Surrogate-model predictions for known or invented materials (not first-principles results).

ML-r2SCAN run on C7H15N3O5 in P21, at 300 K finished: lattice contribution to thermal conductivity in the isotopically pure limit = 1.5 W m⁻¹ K⁻¹
ML-r2SCAN+rVV10 run on ScTl10SnB3Te2Se10 in P-1 finished: bulk modulus B = 21 GPa
an ML model of the study of a defect (r2SCAN+rVV10, against HSE06's band edges) run on InSe in P63/mmc, Ni_i defect (remark: further charges may be stable) finished: E_form (mid-gap Fermi level, growth conditions favoring the defect) = 1.2 eV
ML-r2SCAN+rVV10 with HSE06 band edges run on Fe(110)/PdS2 monolayer contact (remark: this method failed a lab check) finished: n-type barrier height = 0.9 eV
ML-r2SCAN run on BaZnPd2Ge4 in Amm2 finished: bulk modulus B = 79 GPa
ML-r2SCAN+U run on Li4CoMn3O8(11-2) surface in C2/m finished: γ_surf = 0.8 J m-2
ML-HSE06 run on Th4Tl8Te9S3 in C2/m finished: estimated electronic band gap = 1.4 eV
ML-r2SCAN+rVV10 with HSE06 band edges run on C10F12La2O16 in P21/c, N_O defect (remark: further charges may be stable) finished: acceptor ionization energy (0/1-) = 3.6 eV
ML-r2SCAN run on body-centered tetragonal In, isolated Si solute atom finished: enthalpy of dissolution of the solute from its elemental form = 1.2 eV
ML-r2SCAN run on Ti2MnIr in Fm-3m finished: bare plasma frequency ωpl = 2.8 eV
ML-r2SCAN run on Hf3GeB4 in R-3m finished: bulk modulus B = 201 GPa
ML-BEEF-vdW, on RPBE's structures run on NaLiSc3Sb5S13 in Pnma, (100) surface finished: H adsorption energy (BEEF-vdW) = 0.5 eV
ML-r2SCAN+rVV10 run on a-Ge25Se56Si19 (remark: a learned potential made the glass) finished: mass density (ρ) = 4.0 g/cm^3
ML-r2SCAN run on C19H19NO in Cc, temp. 300 K finished: lattice contribution to thermal conductivity in the isotopically pure limit = 1.3 W m⁻¹ K⁻¹
ML-r2SCAN+rVV10 run on AgAlICl3 in P1 finished: average electron effective mass = 0.4 m_0
ML-r2SCAN+rVV10 with HSE06 band edges run on Cmce LaOS(201) on Fm-3m NaCl(100) finished: valence band offset ΔEv (positive if lower in NaCl) = 3.3 eV